{"formula": "Ca7LaGdTh7Cl48", "sg": "P3", "xc": "ML-r²SCAN+rVV10", "shear modulus [GPa]": 11.2}
{"formula": "InZn2B2O6F", "sg": "Pmn21", "xc": "ML-r²SCAN+rVV10", "shear modulus [GPa]": 51}
{"formula": "PdZrO4", "sg": "P2/c", "xc": "ML-r²SCAN", "shear modulus [GPa]": 72}
{"formula": "PtSrY3", "sg": "No. 107", "xc": "ML-r²SCAN", "shear modulus [GPa]": 18.8}
{"formula": "Ho3NOS2", "sg": "No. 146", "xc": "ML-r²SCAN+rVV10", "shear modulus [GPa]": 58}
{"formula": "HfMn4Ta5", "sg": "No. 123", "xc": "ML-r²SCAN", "shear modulus [GPa]": 105}
{"formula": "BaLiMgNaP2", "sg": "No. 26", "xc": "ML-r²SCAN", "shear modulus [GPa]": 29.9}
{"formula": "LaS5SiY", "sg": "No. 19", "xc": "ML-r²SCAN+rVV10", "shear modulus [GPa]": 30.6}
{"formula": "F12Sn3Sr", "sg": "No. 2", "xc": "ML-r²SCAN", "shear modulus [GPa]": 12.0}
{"formula": "Al4As4CdSe", "sg": "No. 38", "xc": "ML-r²SCAN+rVV10", "shear modulus [GPa]": 34.9}
{"formula": "RbPdVS4", "sg": "I4/mcm", "xc": "ML-r²SCAN+rVV10", "shear modulus [GPa]": 8.5}
{"formula": "Cu6Hg3As4S12", "sg": "P1", "xc": "ML-r²SCAN+rVV10", "shear modulus [GPa]": 25.1}